* Li5PH2 in Cmmm: ML-HSE06 estimated energy gap 1.95 eV